Machine-learning estimates, not calculations

{"formula": "Fm-3m Xe(110) on Pca21 HfO2(110)", "xc": "ML-predicted r²SCAN+rVV10", "work per unit area to separate the interface into two free surfaces [J m⁻²]": 0.26}
{"formula": "LaZn(110) [Pm-3m] covered by Ti(0001) [P63/mmc]", "xc": "ML-predicted r²SCAN+rVV10", "work per unit area to separate the interface into two free surfaces [J m⁻²]": 2.8}
{"formula": "Ti5Te4(110) [I4/m] covered by RuAl(110) [Pm-3m]", "xc": "ML-predicted r²SCAN+rVV10", "work per unit area to separate the interface into two free surfaces [J m⁻²]": 1.98}
{"formula": "W2C(101) [Pbcn] covered by Ni3Sn4(20-1) [C2/m]", "xc": "ML-predicted r²SCAN+rVV10", "work per unit area to separate the interface into two free surfaces [J m⁻²]": 3.28}
{"formula": "Zr5Si3(10-10) [P63/mcm] covered by Zr5Te4(100) [I4/m]", "xc": "ML-predicted r²SCAN+rVV10", "work per unit area to separate the interface into two free surfaces [J m⁻²]": 1.65}
{"formula": "BaNiF6(10-10) [R-3m] covered by Ni2Ge(100) [Pnma]", "xc": "ML-predicted r²SCAN+rVV10", "remark": "this method failed a lab check: work of separation", "work per unit area to separate the interface into two free surfaces [J m⁻²]": 1.26}
{"formula": "LiTl(110) [Pm-3m] covered by Cu15Si4(110) [I-43d]", "xc": "ML-predicted r²SCAN+rVV10", "work per unit area to separate the interface into two free surfaces [J m⁻²]": 2.03}
{"formula": "Si(100) [Fd-3m] covered by NbO(100) [Pm-3m]", "xc": "ML-predicted r²SCAN+rVV10", "remark": "this method failed a lab check: work of separation", "work per unit area to separate the interface into two free surfaces [J m⁻²]": 3.26}
{"formula": "P63/mmc Hf3Al3C5(0001) on P63/mmc MoS2(0001)", "xc": "ML-predicted r²SCAN+rVV10", "remark": "this method failed a lab check: work of separation", "work per unit area to separate the interface into two free surfaces [J m⁻²]": 2.11}
{"formula": "NiMnSb(110) [F-43m] covered by YB6(110) [Pm-3m]", "xc": "ML-predicted r²SCAN+rVV10", "work per unit area to separate the interface into two free surfaces [J m⁻²]": 2.82}
{"formula": "CaSb2O6(10-11) [P-31m] covered by ZrTe(11-20) [P-6m2]", "xc": "ML-predicted r²SCAN+rVV10", "remark": "this method failed a lab check: work of separation", "work per unit area to separate the interface into two free surfaces [J m⁻²]": 2.47}
{"formula": "KF(100) [Fm-3m] covered by Ti(0001) [P63/mmc]", "xc": "ML-predicted r²SCAN+rVV10", "remark": "this method failed a lab check: work of separation", "work per unit area to separate the interface into two free surfaces [J m⁻²]": 0.66}
{"formula": "GaAs(110) [F-43m] covered by LaCuOSe(100) [P4/nmm]", "xc": "ML-predicted r²SCAN+rVV10", "work per unit area to separate the interface into two free surfaces [J m⁻²]": 0.56}
{"formula": "InN(11-20) [P63mc] covered by RuP2(101) [Pnnm]", "xc": "ML-predicted r²SCAN+rVV10", "work per unit area to separate the interface into two free surfaces [J m⁻²]": 2.73}
{"formula": "Pb2ZrTiO6(100) [I4mm] [perovskite (110)] covered by CoPt(100) [P4/mmm]", "xc": "ML-predicted r²SCAN+rVV10", "remark": "this method failed a lab check: work of separation", "work per unit area to separate the interface into two free surfaces [J m⁻²]": 1.62}
{"formula": "R-3c Al2O3(01-12) on P2/c ZnWO4(010)", "xc": "ML-predicted r²SCAN+rVV10", "work per unit area to separate the interface into two free surfaces [J m⁻²]": 1.71}
{"formula": "Er2O2Se(01-11) [P-3m1] covered by NiB(110) [Cmcm]", "xc": "ML-predicted r²SCAN+rVV10", "remark": "this method failed a lab check: work of separation", "work per unit area to separate the interface into two free surfaces [J m⁻²]": 1.29}
{"formula": "SiC2N4(111) [Pn-3m] covered by WS2(0001) [P63/mmc]", "xc": "ML-predicted r²SCAN+rVV10", "work per unit area to separate the interface into two free surfaces [J m⁻²]": 0.28}
{"formula": "NbPd3(112) [I4/mmm] covered by Hf(10-10) [P63/mmc]", "xc": "ML-predicted r²SCAN+rVV10", "work per unit area to separate the interface into two free surfaces [J m⁻²]": 4.18}
{"formula": "Cu2SiSe3(010) [Cc] covered by HgF2(110) [Fm-3m]", "xc": "ML-predicted r²SCAN+rVV10", "work per unit area to separate the interface into two free surfaces [J m⁻²]": 1.81}
{"formula": "Nb2C(100) [Pnma] covered by ZrTe(11-20) [P-6m2]", "xc": "ML-predicted r²SCAN+rVV10", "work per unit area to separate the interface into two free surfaces [J m⁻²]": 2.4}
{"formula": "MgSe(100) [Fm-3m] covered by CaTe(100) [Fm-3m]", "xc": "ML-predicted r²SCAN+rVV10", "work per unit area to separate the interface into two free surfaces [J m⁻²]": 0.32}
{"formula": "F-43m GaN(100) on Pmn21 Cu3PSe4(010)", "xc": "ML-predicted r²SCAN+rVV10", "work per unit area to separate the interface into two free surfaces [J m⁻²]": 1.79}
{"formula": "SrV2O6(100) [Pnma] covered by GeTe(111) [Fm-3m]", "xc": "ML-predicted r²SCAN+rVV10", "work per unit area to separate the interface into two free surfaces [J m⁻²]": 0.38}
{"formula": "ThS2(011) [Pnma] covered by Ca2Si(001) [Pnma]", "xc": "ML-predicted r²SCAN+rVV10", "work per unit area to separate the interface into two free surfaces [J m⁻²]": 1.37}
{"formula": "BaNbO3(100) [Pm-3m] covered by Cr3Si(100) [Pm-3n]", "xc": "ML-predicted r²SCAN+rVV10", "work per unit area to separate the interface into two free surfaces [J m⁻²]": 2.57}
{"formula": "Co2MnSi(110) [Fm-3m] covered by NbRh3(111) [Pm-3m]", "xc": "ML-predicted r²SCAN+rVV10", "work per unit area to separate the interface into two free surfaces [J m⁻²]": 4.54}
{"formula": "Pm-3n Nb3Te(110) on Im-3m Nb(110)", "xc": "ML-predicted r²SCAN+rVV10", "work per unit area to separate the interface into two free surfaces [J m⁻²]": 4.36}
{"formula": "Cmcm ZrSi2(010) on Pnma Ru2Si(010)", "xc": "ML-predicted r²SCAN+rVV10", "work per unit area to separate the interface into two free surfaces [J m⁻²]": 4.46}
{"formula": "BN(0001) [P63/mmc] covered by Hf3AlN(021) [Cmcm]", "xc": "ML-predicted r²SCAN+rVV10", "remark": "this method failed a lab check: work of separation", "work per unit area to separate the interface into two free surfaces [J m⁻²]": 0.37}
{"formula": "Ru(0001) [P63/mmc] covered by Nb3Au(111) [Pm-3n]", "xc": "ML-predicted r²SCAN+rVV10", "work per unit area to separate the interface into two free surfaces [J m⁻²]": 4.88}
{"formula": "Im-3m Na(110) on Ibam Na3AgO2(110)", "xc": "ML-predicted r²SCAN+rVV10", "remark": "this method failed a lab check: work of separation", "work per unit area to separate the interface into two free surfaces [J m⁻²]": 0.77}